Predictions of a model fitted to DFT for materials that may not exist

Calculations on Ba<sub>3</sub>SnO (100) on potassium (110) with ML-r²SCAN+rVV10 (remark: this method failed a lab check) yield a work of separation per unit area of 0.58 J/m2.

With ML-r²SCAN+rVV10, we obtain for Sr<sub>2</sub>Sn (100) on barium germanate (001) (remark: this method failed a lab check) a work of separation per unit area of 0.74 J/m2.

Calculations on tantalum carbide (100) on TiGa<sub>3</sub> (001) with ML-r²SCAN+rVV10 (remark: this method failed a lab check) yield a work of separation per unit area of 2.38 J/m2.

Calculations on YCuO<sub>2</sub> (11-22) on gallium phosphide (100), lattice match 2 with ML-r²SCAN+rVV10 (remark: this method failed a lab check) yield a work of separation per unit area of 1.59 J/m2.

With ML-r²SCAN+rVV10, we obtain for zirconium tritelluride (001) on hafnium silicate (101) (remark: this method failed a lab check) a work of separation per unit area of 0.49 J/m2.

With ML-r²SCAN+rVV10, we obtain for potassium (110) on dicopper tin trisulfide (010), lattice match 2 (remark: this method failed a lab check) a work of separation per unit area of 1.30 J/m2.

Calculations on Cu<sub>3</sub>Sn (001) on barium magnesium tungstate (110) with ML-r²SCAN+rVV10 (remark: this method failed a lab check) yield a work of separation per unit area of 0.78 J/m2.

With ML-r²SCAN+rVV10, we obtain for Fm-3m Pt(100) on I4mm BaSrTi2O6(110) [perovskite (100)] (remark: this method failed a lab check) a work of separation per unit area of 1.84 J/m2.

With ML-r²SCAN+rVV10, we obtain for ruthenium aluminide (110) on PtAl (100) (remark: this method failed a lab check) a work of separation per unit area of 3.52 J/m2.

Calculations on I4/mmm Ca4P2O(001) on Immm CsO(010), fit 2 with ML-r²SCAN+rVV10 (remark: this method failed a lab check) yield a work of separation per unit area of 0.65 J/m2.

With ML-r²SCAN+rVV10, we obtain for magnesium silicon arsenide (101) on CdSiN<sub>2</sub> (100) [Pna2<sub>1</sub>] (remark: this method failed a lab check) a work of separation per unit area of 1.62 J/m2.

Calculations on silver (110) on thallium fluoroberyllate (001) with ML-r²SCAN+rVV10 (remark: this method failed a lab check) yield a work of separation per unit area of 0.56 J/m2.